{"formula": "trigonal NaScVCl6", "sg": "P-31c", "xc": "ML-r2SCAN+U+rVV10", "effective mass of holes [mₑ]": 26.5}